Predictions of a model fitted to DFT for real and hypothetical materials.

Crystal & Symmetry & System & Functional & Remark & Result \\
\hline
AlSb–GaAs$_{0.1875}$P$_{0.1875}$Sb$_{0.625}$ heterointerface, strained to GaSb (001) & - & - & ML-HSE06 with spin–orbit coupling & this method failed a lab check & barrier height for electrons going from AlSb to GaAs$_{0.1875}$P$_{0.1875}$Sb$_{0.625}$ -0.75 eV \\
RbFe$_{2}$F$_{5}$ & Imma & - & ML-r²SCAN and HSE06 & - & static ε$_{r}$ 8.0 \\
Hf$_{3}$Ti$_{12}$Ga$_{3}$Si$_{3}$B(210) surface & P4/mcc & - & ML-r²SCAN & - & surface energy per unit area 2.21 J/m2 \\
Ag$_{5}$ScSe$_{4}$ & C2/m & - & ML-r²SCAN & - & G 13.9 GPa \\
NaMoSiO5 & C2/c & - & ML-r²SCAN+U & - & m$_{e}$* 1.32 m₀ \\
V3Pd on AlN(0001) & - & - & ML-r²SCAN with HSE06 band edges & this method failed a lab check & E$_{c}$ − E$_{F}$ at the interface 2.59 eV \\
NiAl(110) on WO3(−101) (monoclinic tungsten trioxide structure) & - & - & ML-r²SCAN+rVV10 with HSE06 band edges & - & E$_{c}$ − E$_{F}$ at the interface -0.09 eV \\
PdAu$_{6}$ & P4/mmm & - & ML-r²SCAN & - & G 24.5 GPa \\
GeSc$_{2}$Se$_{4}$ & Fd$\bar{3}$m & - & ML-r²SCAN and PBEsol+U & - & static ε$_{r}$ 27.2 \\
P63/mmc Pt2B(0001) on Fd-3m Si(111) & - & - & ML-r²SCAN+rVV10 with HSE06 band edges & this method failed a lab check & E$_{c}$ − E$_{F}$ at the interface 0.74 eV \\
La2(SO4)(TeO3)2 & C2/m & - & ML-HSE06 & - & high-frequency relative permittivity 3.28 \\
orthorhombic SnS(100)/stannite-type Ag$_{2}$ZnSnS$_{4}$(001) interface & - & - & ML-r²SCAN+rVV10 with HSE06 band edges & - & barrier height for holes going from SnS to Ag$_{2}$ZnSnS$_{4}$ 0.37 eV \\
Na$_{3}$AgZn$_{2}$Ge$_{2}$O$_{8}$ & P$\bar{4}$ & - & ML-r²SCAN & - & predicted VBM–CBM gap 1.64 eV \\
InAlSb (6.25% In)–InAlAs (62.5% In) heterointerface, strained to InAs (110) & - & - & ML-HSE06 with spin–orbit coupling & this method failed a lab check & barrier height for electrons going from In$_{0.0625}$Al$_{0.9375}$Sb to In$_{0.625}$Al$_{0.375}$As -0.96 eV \\
CsTlCdTe$_{3}$ & Cc & - & ML-r²SCAN+rVV10 & - & G 7.8 GPa \\
HgTeO$_{4}$ & Pca2$_{1}$ & - & ML-r²SCAN & - & m$_{h}$* 3.2 m₀ \\
a-Ge$_{59}$Te$_{13}$Se$_{28}$ (at.%) & - & - & ML-r²SCAN & a learned potential made the glass & static relative permittivity 23.9 \\
YTiNb$_{2}$C$_{3}$N(001) surface & P2$_{1}$/m & - & ML-RPBE & - & adsorption energy of atomic oxygen at the GGA-RPBE level -0.32 eV \\
Al$_{3}$GaH$_{12}$O$_{12}$ & R$\bar{3}$ & - & ML-HSE06 & - & high-frequency relative permittivity 2.52 \\
Bi$_{2}$Te$_{2}$Se & R$\bar{3}$m & Sb substituting for Se & ML-HSE06 & further charges may be stable & trap level E$_{t}$ − E$_{v}$ (−1/0) 0.09 eV \\
Mg$_{4}$Cu$_{5}$Si(122) surface & P$\bar{1}$ & - & ML-r²SCAN & - & surface energy per unit area 1.13 J/m2 \\
Ba$_{2}$O$_{7}$Al$_{12}$ & P$\bar{6}$ & - & ML-r²SCAN & - & predicted VBM–CBM gap 0.00 eV \\
monolayer BiOCl on Cd(0001) & - & - & ML-r²SCAN+rVV10 & - & unrelaxed separation energy per unit area 0.31 J/m2 \\
MoMnNi$_{14}$ & P4/mmm & - & ML-r²SCAN & - & ħω_p 3.04 eV \\
La$_{6}$Sn$_{2}$Au$_{4}$N$_{3}$ & Pc & - & ML-r²SCAN & - & bulk elastic modulus 78 GPa \\
ThSe$_{3}$ (thorium triselenide) & P2$_{1}$/m & (001) slab & ML-r²SCAN+rVV10 & - & ionization potential (IP) 6.29 eV \\
W3Ge4 & I4/mmm & - & ML-r²SCAN & - & bulk elastic modulus 211 GPa \\
BaAs & Immm & - & ML-r²SCAN & - & bulk elastic modulus 30.9 GPa \\
In$_{0.5}$Al$_{0.25}$Ga$_{0.25}$As–GaPSb (43.75% Sb) heterointerface, strained to In$_{0.75}$Al$_{0.25}$As (001) & - & - & ML-HSE06 with spin–orbit coupling & this method failed a lab check & barrier height for holes going from In$_{0.5}$Al$_{0.25}$Ga$_{0.25}$As to GaP$_{0.5625}$Sb$_{0.4375}$ -0.41 eV \\
a-Ge$_{34}$Si$_{8}$Te$_{13}$Se$_{45}$ (at.%) & - & - & ML-HSE06 & a learned potential made the glass & predicted electronic gap not counting tail states 1.86 eV \\
ZrV2B6 & P6/mmm & (10-11) surface & an ML model of the study of adsorption in HSE06+D4 (starting from r²SCAN's structures) & - & HSE06+D4 adsorption energy of hydrogen -0.92 eV \\
NiSiN$_{2}$(010) surface & Pna2$_{1}$ & from the bulk band edges & ML-r²SCAN & - & ionization potential (IP) 5.42 eV \\